Estimated by a model fitted to DFT

Calculations on the Mn–Mg complex (Mn_Si–Mg_Si) in β-trisilicon tetranitride [P6₃/m] with ML-predicted HSE06 yield a binding energy Eb (EF = Ev + Eg/2, energy cost of separating the pair) of -0.43 eV.
Calculations on the Zn–Be complex (Znᵢ–Be_Zn) in wurtzite zinc monoxide [P6₃mc] with ML-HSE06 yield a binding energy Eb (Be_Zn⁰ + Znᵢ⁺² ⇌ (Be_Zn-Znᵢ)⁺², energy cost of separating the pair) of 0.86 eV.
Calculations on a pair made of a vanadium interstitial and a Mg-for-Si substitution in hafnium(IV) silicate (HfSiO₄) [I4₁/amd] with ML-predicted HSE06 yield a binding energy Eb (Mg_Si⁻¹ + vanadiumᵢ⁺³ ⇌ (Mg_Si-vanadiumᵢ)⁺², energy cost of separating the pair) of 2.38 eV.
Calculations on the Y–Mg complex (Y_Zr–Mg_Zr) in monoclinic zirconium(IV) oxide with ML-predicted HSE06 yield a binding energy Eb (Fermi level at the host's own trapped hole's level, energy cost of separating the pair) of 0.72 eV.
Calculations on the F–Al complex (F_N–Al_B) in h-boron nitride with ML-HSE06 yield a binding energy Eb (Al_B⁻² + F_N⁰ ⇌ (Al_B-F_N)⁻², energy cost of separating the pair) of 3.04 eV.
With ML-HSE06, we obtain for the Ti–P complex (Ti_Hf–P_Hf) in baddeleyite-type hafnium(IV) oxide a binding energy Eb (P_Hf⁺¹ + Ti_Hf⁰ ⇌ (P_Hf-Ti_Hf)⁺¹, energy cost of separating the pair) of 0.37 eV.
Calculations on the Na–O complex (Naᵢ–O_La) in rhombohedral lanthanum aluminium oxide with ML-HSE06 yield a binding energy Eb (EF = Ev + Eg/2, energy cost of separating the pair) of 1.21 eV.
Calculations on the Na–As complex (Naᵢ–As_Al) in 2H-aluminium nitride with ML-estimated HSE06 yield a binding energy Eb (As_Al⁰ + Naᵢ⁺¹ ⇌ (As_Al-Naᵢ)⁺¹, energy cost of separating the pair) of 0.42 eV.
With surrogate HSE06, we obtain for the Cl–Be complex (Clᵢ–Be_Ge) in alpha-germanium a binding energy Eb (p-type limit, EF = Ev, energy cost of separating the pair) of 1.2 eV.
Calculations on La on Ga's site next to interstitial O in CuAu-I ordered InGaAs2 [P-4m2] (an ordered alloy) with ML-predicted HSE06 yield a binding energy Eb (La_Ga⁰ + Oᵢ⁰ ⇌ (La_Ga-Oᵢ)⁰, energy cost of separating the pair) of 0.26 eV.
With ML-estimated HSE06, we obtain for the Ru–Bi complex (Ru_C–Bi_C) in zincblende carborundum a binding energy Eb (Bi_C⁺¹ + Ru_C⁺² ⇌ (Bi_C-Ru_C)⁺³, energy cost of separating the pair) of -0.4 eV.
Calculations on the Li–Al complex (Liᵢ–Al_Ga) in cubic gallium monoarsenide with surrogate HSE06 yield a binding energy Eb (Al_Ga⁰ + Liᵢ⁺¹ ⇌ (Al_Ga-Liᵢ)⁺¹, energy cost of separating the pair) of -0.06 eV.
With ML-predicted HSE06, we obtain for the Sn–Mn complex (Sn_La–Mn_La) in hexagonal lanthanum sesquioxide [P3̄m1] a binding energy Eb (n-type limit, EF = Ec, energy cost of separating the pair) of -0.53 eV.
With ML-predicted HSE06, we obtain for the F–Be complex (F_O–Be_Al) in α-aluminum(III) oxide a binding energy Eb (neutral pair from neutral constituents, energy cost of separating the pair) of 7.89 eV.
With ML-predicted HSE06, we obtain for the Li–Hf complex (Liᵢ–Hf_Ga) in beta-gallium sesquioxide [C2/m] a binding energy Eb (Hf_Ga⁺¹ + Liᵢ⁺¹ ⇌ (Hf_Ga-Liᵢ)⁺², energy cost of separating the pair) of -0.39 eV.
Calculations on the W–P complex (W_S–P_W) in tungstenite (tungsten(IV) sulfide) [P6₃/mmc] with ML-HSE06 yield a binding energy Eb (n-type limit, EF = Ec, energy cost of separating the pair) of 0.12 eV.
With estimated HSE06, we obtain for P on O's site next to S on O's site in rutile GeO2 [P42/mnm] a binding energy Eb (P_O⁺³ + S_O⁰ ⇌ (P_O-S_O)⁺³, energy cost of separating the pair) of 1.42 eV.
With surrogate HSE06, we obtain for Zn on Si's site next to interstitial Cr in zinc-blende SiGe [F-43m] (an ordered alloy) a binding energy Eb (p-type limit, EF = Ev, energy cost of separating the pair) of 1.24 eV.
With estimated HSE06, we obtain for the Zr–Nb complex (Zr_Y–Nb_Y) in cubic yttrium sesquioxide a binding energy Eb (Nb_Y⁺² + Zr_Y⁺¹ ⇌ (Nb_Y-Zr_Y)⁺³, energy cost of separating the pair) of -0.26 eV.
With estimated HSE06, we obtain for interstitial N next to interstitial Ni in tetragonal SrTiO3 [I4/mcm] a binding energy Eb (Nᵢ⁰ + Niᵢ⁺¹ ⇌ (Nᵢ-Niᵢ)⁺¹, energy cost of separating the pair) of 0.23 eV.
With surrogate HSE06, we obtain for the H–N complex (Hᵢ–N_As) in cubic boron monoarsenide [F4̄3m] a binding energy Eb (N_As⁰ + Hᵢ⁻¹ ⇌ (N_As-Hᵢ)⁻¹, energy cost of separating the pair) of 1.64 eV.
With ML-HSE06, we obtain for the S–Hf complex (S_O–Hf_In) in bixbyite diindium trioxide [Ia3̄] a binding energy Eb (EF = Ev + Eg/2, energy cost of separating the pair) of -0.75 eV.
Calculations on Ca on Sc's site next to a vacancy of Sc in cubic Sc2O3 [Ia-3] with ML-HSE06 yield a binding energy Eb (neutral pair from neutral constituents, energy cost of separating the pair) of 1.24 eV.
Calculations on the N–Lu complex (N_O–Lu_Mg) in rocksalt magnesium monoxide with estimated HSE06 yield a binding energy Eb (Lu_Mg⁺¹ + N_O⁻¹ ⇌ (Lu_Mg-N_O)⁰, energy cost of separating the pair) of 0.83 eV.